Values estimated by a neural network for possibly hypothetical materials.

Compound & Symmetry & Case & Theory & Formation enthalpy [eV] \\
\hline
monoclinic GeW$_{2}$O$_{6}$ & P2$_{1}$/c & neutral germanium-site vacancy, germanium chemical potential at its upper limit & ML-DFT (r2SCAN) & 0.98 \\
Mg2Co3NiPd8Pt3 & C2/m & neutral Pd vacancy, Pd-rich & ML-DFT (r2SCAN) & 1.27 \\
BeSiN2 & Pna21 & neutral N vacancy, N-rich & ML-DFT (r2SCAN) & 6.32 \\
hexagonal sodium aluminate & P6$_{3}$/mmc & neutral sodium-site vacancy, sodium chemical potential at its upper limit & ML-DFT (r2SCAN) & 4.39 \\
Ba8Ca3Sc2BiO14 & I4/m & neutral Sc vacancy, Sc-rich & ML-DFT (r2SCAN) & 6.42 \\
tetragonal SrCrRuP$_{2}$ & I-4m2 & neutral chromium-site vacancy, chromium chemical potential at its upper limit & ML-DFT (r2SCAN) & 1.57 \\
orthorhombic AlRuSbS$_{2}$ & Pca2$_{1}$ & neutral sulfur-site vacancy, sulfur chemical potential at its upper limit & ML-r²SCAN+rVV10 & 3.77 \\
trigonal K$_{13}$Ag$_{2}$P$_{5}$ & P-3m1 & neutral silver-site vacancy, silver chemical potential at its upper limit & ML-r²SCAN+rVV10 & 1.40 \\
rhombohedral Sr$_{3}$SO$_{6}$ & R-3 & neutral oxygen-site vacancy, oxygen chemical potential at its upper limit & ML-r²SCAN+rVV10 & 4.08 \\
Sr5CuNb36O96 & P1 & neutral O vacancy, O-rich & ML-DFT (r2SCAN) & 1.89 \\
Ba3La3Si2SbO14 & P321 & neutral Sb vacancy, Sb-rich & ML-DFT (r2SCAN) & 10.59 \\
tetragonal Hf$_{2}$IrTh$_{2}$ & I4/mmm & neutral thorium-site vacancy, thorium chemical potential at its upper limit & ML-DFT (r2SCAN) & 2.55 \\
Ir4Ge5 & P21/m & neutral Ge vacancy, Ge-rich & ML-DFT (r2SCAN) & 2.01 \\
rhombohedral BiSb$_{3}$Te$_{6}$ & R3m & neutral tellurium-site vacancy, tellurium chemical potential at its upper limit & ML-r²SCAN+rVV10 & 1.59 \\
monoclinic BaNiPt & P2$_{1}$/m & neutral nickel-site vacancy, nickel chemical potential at its upper limit & ML-DFT (r2SCAN) & 0.37 \\
cubic NbCo$_{2}$ & Fd-3m & neutral cobalt-site vacancy, cobalt chemical potential at its upper limit & ML-DFT (r2SCAN) & 2.22 \\
monoclinic Y$_{4}$Ni$_{2}$Zn$_{5}$ & P2/m & neutral yttrium-site vacancy, yttrium chemical potential at its upper limit & ML-DFT (r2SCAN) & 2.68 \\
cubic Ba$_{17}$Ir$_{6}$Pb$_{3}$O$_{33}$ & Fm-3m & neutral barium-site vacancy, barium chemical potential at its upper limit & ML-DFT (r2SCAN) & 4.43 \\
tetragonal ordered Mg$_{0.2}$Hg$_{0.4}$Cd$_{0.4}$Se & I-4m2 & neutral mercury-site vacancy, mercury chemical potential at its upper limit & ML-r²SCAN+rVV10 & 2.14 \\
tetragonal Ba$_{15}$Si$_{6}$Ge$_{3}$P$_{2}$O & P4/ncc & neutral oxygen-site vacancy, oxygen chemical potential at its upper limit & ML-DFT (r2SCAN) & 6.01 \\
triclinic calcium hafnate & P-1 & neutral hafnium-site vacancy, hafnium chemical potential at its upper limit & ML-DFT (r2SCAN) & 15.58 \\
trigonal Ni$_{2}$Au$_{7}$ & P-31m & neutral nickel-site vacancy, nickel chemical potential at its upper limit & ML-DFT (r2SCAN) & 0.28 \\
trigonal CaAl$_{11}$CuSnS$_{18}$ & P-3m1 & neutral sulfur-site vacancy, sulfur chemical potential at its upper limit & ML-r²SCAN+rVV10 & 3.29 \\
triclinic Cu$_{5}$Ir$_{6}$O$_{12}$ & P1 & neutral oxygen-site vacancy, oxygen chemical potential at its upper limit & ML-r²SCAN+U & 2.65 \\
monoclinic Sr$_{4}$Pu$_{3}$O$_{10}$ & P2$_{1}$/c & neutral strontium-site vacancy, strontium chemical potential at its upper limit & ML-DFT (r2SCAN) & 6.36 \\
orthorhombic Sb$_{2}$Se & Pnnm & neutral antimony-site vacancy, antimony chemical potential at its upper limit & ML-DFT (r2SCAN) & 0.38 \\
orthorhombic Ir$_{3}$Ti & Pnma & neutral titanium-site vacancy, titanium chemical potential at its upper limit & ML-DFT (r2SCAN) & 4.89 \\
trigonal Zr$_{2}$Ta$_{2}$SiC$_{2}$ & P-3m1 & neutral silicon-site vacancy, silicon chemical potential at its upper limit & ML-DFT (r2SCAN) & 1.68 \\
zinc-blende cobalt mononitride & - & neutral nitrogen-site vacancy, nitrogen chemical potential at its upper limit & ML-r²SCAN+U & 0.84 \\
AlFeBi2O6 & P1 & neutral O vacancy, O-rich & ML-r²SCAN+U & 3.89 \\
rhombohedral MgTi$_{3}$N$_{4}$ & R-3m & neutral nitrogen-site vacancy, nitrogen chemical potential at its upper limit & ML-DFT (r2SCAN) & 3.14 \\
NaNbS6 & Cmcm & neutral S vacancy, S-rich & ML-DFT (r2SCAN) & 0.39 \\